# Predictions of a model fitted to DFT for real and hypothetical materials

Calculations on orthorhombic ZnScCrO₄ (space group Imma) (T/K = 300) with ML-r2SCAN+U yield a lattice thermal diffusivity of 8.6 mm²/s.

With ML-r²SCAN, we obtain for tetragonal Ag₆CrSiS₈ (space group I4₁/amd) (T/K = 300) a lattice thermal diffusivity of 0.308 mm²/s.

With ML-r2SCAN+rVV10, we obtain for orthorhombic BaKAlSe₃ (space group Pnma) (T/K = 300) a lattice thermal diffusivity of 0.63 mm²/s.

Calculations on CsFeV2O7 (space group P2/c) (at 300 K) with ML-r2SCAN+U yield a lattice thermal diffusivity of 0.79 mm²/s.

With ML-r²SCAN, we obtain for tetragonal CaGePCl (space group P4/nmm) (T/K = 300) a lattice thermal diffusivity of 2.28 mm²/s.

Calculations on monoclinic AcCoN₃ (space group C2/m) (T/K = 300) with ML-r²SCAN yield a lattice thermal diffusivity of 1.21 mm²/s.

With ML-r²SCAN, we obtain for triclinic Cs₂LiAsO₄ (space group P1̄) (T/K = 300) a lattice thermal diffusivity of 0.47 mm²/s.

Calculations on rhombohedral SrCaPI (space group R3m) (T/K = 300) with ML-r2SCAN+rVV10 yield a lattice thermal diffusivity of 2.16 mm²/s.

With ML-r²SCAN, we obtain for tetragonal LaMgSbO (space group P4/nmm) (T/K = 300) a lattice thermal diffusivity of 3.17 mm²/s.

Calculations on ErBi2Te4I (space group P4/mmm) (at 300 K) with ML-r²SCAN yield a lattice thermal diffusivity of 1.18 mm²/s.

With ML-r²SCAN, we obtain for HoFe2Rh3S8 (space group P2) (at 300 K) a lattice thermal diffusivity of 1.19 mm²/s.

With ML-r2SCAN+rVV10, we obtain for orthorhombic Ca₃BiP (space group Pmmn) (T/K = 300) a lattice thermal diffusivity of 0.87 mm²/s.

Calculations on triclinic Ba₂CaAl(BO₃)₃ (space group P1̄) (T/K = 300) with ML-r²SCAN yield a lattice thermal diffusivity of 1.14 mm²/s.

Calculations on orthorhombic AgCrF₄ (space group Pbcn) (T/K = 300) with ML-r2SCAN+U yield a lattice thermal diffusivity of 0.49 mm²/s.

With ML-r²SCAN, we obtain for In2Sn2O7 (space group Fd-3m) (at 300 K) a lattice thermal diffusivity of 0.81 mm²/s.

Calculations on FrVCl3 (space group P63/mmc) (at 300 K) with ML-r2SCAN+U+rVV10 yield a lattice thermal diffusivity of 1.39 mm²/s.